A fitted model's guesses for real and hypothetical materials

We ran ML-HSEsol on Al1 As5 Cd2 Se1 Sn2 Zn1 (P1, no. 1) and found that its static permittivity is 12.7.
When Ce1 Na1 Se3 Zn1 (P$\bar{1}$, no. 2) is calculated with ML-r²SCANh, the static permittivity is 12.8.
We ran ML-r²SCAN and r²SCAN+rVV10 on Ag3 As1 Br10 Cd4 Sr1 (Pmma, no. 51) and found that its static permittivity is 10.7.
We ran ML-r²SCAN and r²SCAN+rVV10 on Ag2 As1 S4 Se1 Tl1 (Cmcm, no. 63) and found that its static permittivity is 16.1.
We ran ML-r²SCAN+U, with HSE06's ε∞ on Ag1 F4 Mn1 (C2/c, no. 15) and found that its static permittivity is 7.5.
We ran ML-r2SCAN meta-GGA on Al1 Ba4 Nb1 O8 (P2$_{1}$/c, no. 14) and found that its static permittivity is 23.3.
We ran ML-r²SCAN0 on Ga8 O22 Zr5 (Amm2, no. 38) and found that its static permittivity is 14.4.
When Cd5 Lu2 Po1 S4 Se3 (Pmm2, no. 25) is calculated with ML-r²SCAN and r²SCAN+rVV10, the static permittivity is 11.3.
We ran ML-r²SCAN and r²SCAN+rVV10 on Cd3 Cs1 F9 K2 (Pnnm, no. 58) and found that its static permittivity is 8.3.
When RbKSbF5 (Cmcm) is calculated with ML-r²SCAN and r²SCAN+rVV10, the static permittivity is 6.49.
When Al1 B2 Fe1 S6 (R$\bar{3}$, no. 148) is calculated with ML-r²SCAN+U and HSE06, the static permittivity is 14.2.
When Cu10TeSeO8 (P212121) is calculated with ML-r2SCAN meta-GGA, the static permittivity is 13.7.
When CaMoO4 (I41/a) is calculated with ML-HSE06 hybrid DFT, the static permittivity is 10.7.
When Sr2TaCu3As4 (P-42m) is calculated with ML-HSEsol, the static permittivity is 14.1.
We ran ML-r²SCAN+U and HSE06 on MnB7N5O4 (P4/mcc) and found that its static permittivity is 6.31.
We ran ML-r²SCAN and r²SCAN+rVV10 on I1 O1 Sc1 (P4/nmm, no. 129) and found that its static permittivity is 13.1.
We ran ML-r2SCAN meta-GGA on Cr4 K3 O14 Rb1 (R$\bar{3}$, no. 148) and found that its static permittivity is 5.97.
When LiTaSeF4 (P4/nmm) is calculated with ML-r²SCANh, the static permittivity is 6.31.
When Ga2 Mg2 O5 (Pbca, no. 61) is calculated with ML-HSE06 hybrid DFT, the static permittivity is 9.2.
When As1 Sc3 Se6 (F222, no. 22) is calculated with ML-r²SCAN and r²SCAN+rVV10, the static permittivity is 25.4.
We ran ML-r²SCANh on Mo1 O3 (P2/c, no. 13) and found that its static permittivity is 25.1.
When In1 O3 Ti1 (P$\bar{3}$, no. 147) is calculated with ML-r²SCAN+U+rVV10, the static permittivity is 20.9.
When Ag1 Cl1 F13 Y3 (C2/c, no. 15) is calculated with ML-r²SCAN0, the static permittivity is 9.0.
We ran ML-r²SCAN+U, with PBEsol+U's ε∞ on Cr1 Mg4 O12 V3 (Cmmm, no. 65) and found that its static permittivity is 28.1.
We ran ML-r2SCAN meta-GGA on Ca2 O6 P2 (P2$_{1}$/c, no. 14) and found that its static permittivity is 7.1.
When O25 P6 Ti5 (R$\bar{3}$, no. 148) is calculated with ML-r2SCAN meta-GGA, the static permittivity is 12.7.
We ran ML-r2SCAN meta-GGA on Ca1 Cu1 O2 (Cm, no. 8) and found that its static permittivity is 13.4.
We ran ML-HSE06 hybrid DFT on Cu2 Mo1 O5 (C2/m, no. 12) and found that its static permittivity is 8.6.
When Lu1 O4 P1 (Cmcm, no. 63) is calculated with ML-r2SCAN meta-GGA, the static permittivity is 8.6.
We ran ML-PBEsol+U on Eu2 O7 Si2 Zn1 (P$\bar{4}$2$_{1}$m, no. 113) and found that its static permittivity is 9.9.
When Ba3 Mn1 O15 Ta4 (P4/mbm, no. 127) is calculated with ML-r²SCAN+rVV10 and HSE06, the static permittivity is 69.
We ran ML-r2SCAN meta-GGA on Ac4 La2 Mg3 O18 Ti3 (Pmma, no. 51) and found that its static permittivity is 46.8.